Estimates from a network trained on simulations for real and hypothetical materials (not first-principles results)

crystal & symmetry & system & method & remark & result \\
\hline
Re(0001) on top of CeO2(110) & - & - & ML-r2SCAN+rVV10 with HSE06 band edges & - & n-type SBH 0.7 eV \\
LiCoH28C20N10O8 & Pmm2 & (113)-oriented surface, from the bulk band edges & ML-HSE06 & - & VBM depth below vacuum 6.4 eV \\
Sc2Pd2Bi intermetallic & P4/mbm & - & ML-r²SCAN & - & plasma energy ħω_p 4.3 eV \\
K(110) on BaF2(111) (fluorite structure) & - & - & ML-r2SCAN+rVV10 with HSE06 band edges & - & n-type SBH 1.4 eV \\
Zr4CoGeRh5 & C2/m & - & ML-r²SCAN & - & formation energy -0.8 eV atom⁻¹ \\
ZnSb9 & I-4 & (001) surface & ML-r²SCAN & - & surface energy 0.3 J/m^2 \\
amorphous Zr0.55La0.26Ti0.12Si0.07O1.87 & - & - & ML-r²SCAN & a learned potential made the glass & εs 23 \\
Ta2B(101)/InVO4(010) junction, coincidence cell 2 & - & - & ML-r2SCAN+rVV10 & this method failed a lab check & work of separation 3.0 J/m^2 \\
amorphous Y51Ni43Al6 oxide & - & - & an ML model of a learned potential & - & ρ 4.6 g/cm³ \\
Nb3PS & Cmcm & (010)-oriented surface & ML-r²SCAN & - & work function 4.0 eV \\
amorphous Si46La37Mg17 oxynitride with 34% N & - & - & ML-r²SCAN & a learned potential made the glass & formation energy -2.6 eV atom⁻¹ \\
copper aluminium ditelluride (CuAlTe2) & P-4m2 & (113)-oriented surface & ML-r²SCAN & - & surface energy 0.4 J/m^2 \\